Estimates for ideal, clean interfaces

{"formula": "trititanium aluminide (0001) (P6₃/mmc) covered by pentatantalum trisilicide (110) (I4/mcm)", "xc": "ML-r2SCAN+rVV10", "work of separation [J/m²]": 4.4}
{"formula": "TiRu(110) (Pm3̄m) covered by lutetium monosulfide (100) (Fm3̄m)", "xc": "ML-r2SCAN+rVV10", "work of separation [J/m²]": 2.36}
{"formula": "Pnma Ir2Si(001) on Fm-3m RbCl(110)", "xc": "ML-r2SCAN+rVV10", "remark": "this method failed a lab check: work of separation", "work of separation [J/m²]": 0.61}
{"formula": "yttrium oxyfluoride (0001) (R3̄m) covered by cesium hexachlorostannate (111) (Fm3̄m)", "xc": "ML-r2SCAN+rVV10", "work of separation [J/m²]": 0.31}
{"formula": "TiAlN₂(110) (P4/mmm) [rock salt (100)] covered by cobalt(110) (Fm3̄m)", "xc": "ML-r2SCAN+rVV10", "work of separation [J/m²]": 2.58}
{"formula": "R3c BiAlO3(11-20) on I-42d ZnGeP2(110)", "xc": "ML-r2SCAN+rVV10", "work of separation [J/m²]": 1.59}
{"formula": "molybdenum monocarbide (101̄1) (tungsten carbide type)/iridium(111) interface", "xc": "ML-r2SCAN+rVV10", "remark": "this method has passed no lab check, and failed one on pairs that react", "work of separation [J/m²]": 4.48}
{"formula": "alumina(100) (C2/m) covered by yttrium monosilicide (010) (Cmcm)", "xc": "ML-r2SCAN+rVV10", "remark": "this method failed a lab check: work of separation", "work of separation [J/m²]": 0.6}
{"formula": "yttrium scandate (100) (Pnma) covered by magnesium(101̄0) (P6₃/mmc)", "xc": "ML-r2SCAN+rVV10", "remark": "this method failed a lab check: work of separation", "work of separation [J/m²]": 1.23}
{"formula": "OsAl₂(101) (I4/mmm) covered by YIr₂(111) (Fd3̄m)", "xc": "ML-r2SCAN+rVV10", "remark": "this method failed a lab check: work of separation", "work of separation [J/m²]": 4.14}
{"formula": "AgScSe₂(0001) (P3̄m1) covered by tantalum(V) nitride (001) (Cmcm)", "xc": "ML-r2SCAN+rVV10", "work of separation [J/m²]": 1.4}
{"formula": "Fm-3m BaO(100) on R-3 La4Ti3O12(10-14)", "xc": "ML-r2SCAN+rVV10", "work of separation [J/m²]": 0.84}
{"formula": "osmium(0001) (P6₃/mmc) covered by LuMg(111) (Pm3̄m)", "xc": "ML-r2SCAN+rVV10", "work of separation [J/m²]": 3.61}
{"formula": "hafnium oxide (101) (P4₂/nmc) covered by lanthanum(111) (Fm3̄m)", "xc": "ML-r2SCAN+rVV10", "remark": "this method failed a lab check: work of separation", "work of separation [J/m²]": 1.77}
{"formula": "calcium cyanamide (011̄2) (R3̄m) covered by gallium arsenide (100) (F4̄3m)", "xc": "ML-r2SCAN+rVV10", "work of separation [J/m²]": 0.73}
{"formula": "TaNi₃(001) (Pmmn) covered by Zr₃AlN(021) (Cmcm)", "xc": "ML-r2SCAN+rVV10", "work of separation [J/m²]": 4.39}
{"formula": "Nb₃B₂(100) (P4/mbm) covered by ZrRu(100) (Pm3̄m)", "xc": "ML-r2SCAN+rVV10", "work of separation [J/m²]": 6}
{"formula": "tungsten mononitride (101̄0) (P6̄m2) covered by niobium phosphide (001) (I4₁md)", "xc": "ML-r2SCAN+rVV10", "work of separation [J/m²]": 3.97}
{"formula": "Nb(110) on CaCO3(10−14) (calcite structure)", "xc": "ML-r2SCAN+rVV10", "remark": "this method failed a lab check: a work of adhesion's change between two substrates", "work of separation [J/m²]": 0.95}
{"formula": "RbTmS₂(0001) (R3̄m) covered by TlErS₂(0001) (R3̄m)", "xc": "ML-r2SCAN+rVV10", "work of separation [J/m²]": 0.8}
{"formula": "strontium sulfide (100) (Fm3̄m) covered by palladium monotelluride (0001) (P6₃/mmc)", "xc": "ML-r2SCAN+rVV10", "remark": "this method failed a lab check: work of separation", "work of separation [J/m²]": 1.01}
{"formula": "SrAg₅(0001) (P6/mmm) covered by zirconium trialuminide (001) (I4/mmm)", "xc": "ML-r2SCAN+rVV10", "work of separation [J/m²]": 2.32}
{"formula": "nickel monoaluminide (110) (Pm3̄m) covered by magnesium(101̄1) (P6₃/mmc)", "xc": "ML-r2SCAN+rVV10", "work of separation [J/m²]": 2}
{"formula": "Im-3m W(100) on C2/m Ni3Sn4(001)", "xc": "ML-r2SCAN+rVV10", "work of separation [J/m²]": 3.53}